Machine-learning estimates for known or invented materials (not first-principles results):

We ran ML-r2SCAN on ScTiNbB6 (scandium titanium niobium boride) in R3m, no. 160 and found that its estimated bandgap is 0.00 eV. We ran ML-r²SCAN+U and HSE06 on CoRuF6 (cobalt ruthenium fluoride) in R-3, no. 148 and found that its static dielectric constant κ is 5.45. When Pt3Cu4 intermetallic in I4/mmm, no. 139 is calculated with ML-HSE06, the estimated bandgap is 0.00 eV. We ran ML-HSE06 on CsKPtS2 in Pm and found that its estimated bandgap is 2.33 eV. When Nd5Ir2 intermetallic in C2/c, no. 15 is calculated with ML-r2SCAN, the E_form is -0.60 eV/atom. We ran ML-r2SCAN on RbCrSe2 (rubidium chromium selenide) in R-3m, no. 166 and found that its effective mass of electrons is 0.58 m₀. When amorphous Ge55Ti45 oxide is calculated with ML-r²SCAN+rVV10 (remark: a learned potential made the glass), the density ρ is 3.81 g/cc. We ran ML-r2SCAN on amorphous Se87Al8Sc5 oxynitride with 9% N (remark: a learned potential made the glass) and found that its E_form is -1.59 eV/atom.